Estimates, from a fitted model

ML-estimated bulk modulus [gigapascals]
Tb₀.₀₆Mn₂.₉₄As₄ | 54
Co1 F5 Rb3 | 33.9
Co1 Cs2 In5 N6 O1 | 88
Mo₀.₉₆Ta₀.₀₄ | 263
CuF | 62
Cs₀.₂₅Br₀.₇₅O₁.₈₇ | 15.3
BaGd6Ti8O26 | 177
Be3Bi2 | 60
calcium fluoride hydride | 62
La4 O18 Rh2 S3 | 89
LiRe2O6 | 170
Ba₀.₂Sr₀.₈ReH₉ | 25.5
europous sulfate | 76
Mn₂N₀.₈₇₇₄O₀.₀₃₆₆ (Pbcn) | 145
thallium phosphide (P-6m2) | 47.8
Ca2 Ni1 O6 Te1 (R-3m) | 148
Ho2 O6 W1 | 162
Ho3Fe5O12 | 163
VCoAs | 168
P3 Tc2 | 197
Co1 Gd1 O3 | 177
LiTbGe (P-62m) | 65
CsEuFe₄As₃.₉₈N₀.₀₂ | 47.9